# Predictions of a model fitted to DFT for real and hypothetical materials

[ML-r2SCAN] trigonal Ge3Te2S in P-3m1: ε_elec from r2SCAN = 31.7
[ML-r2SCAN] orthorhombic ScNbSi in Amm2: estimated band gap = 0.00 eV
[ML-r2SCAN+rVV10] 66.7Al2O3-18.5Y2O3-14.8HfO2 glass (mol%) (remark: a learned potential made the glass): density = 4.26 g/cm^3
[ML-r2SCAN] orthorhombic CuPd2Ag2 in Pmmn: Drude plasma energy ħΩ_p = 5.96 eV
[ML-r2SCAN] Ni6CTe5 in C2/m: bulk modulus K = 60 GPa
[ML-HSE06, on the structure from r2SCAN] triclinic K7LiAs7PO24 in P1: electronic dielectric constant = 2.36
[ML-r2SCAN+rVV10] Pb (111) coating on CrB-structured TaB (101) (remark: this method failed a lab check): work of separation (WoS) = 1.87 J/m2
[ML-r2SCAN] cubic Ti2MoAl in Fm-3m, neutral missing titanium atom (V_{Ti}), Ti-rich chemical potentials: ΔEf = 2.36 eV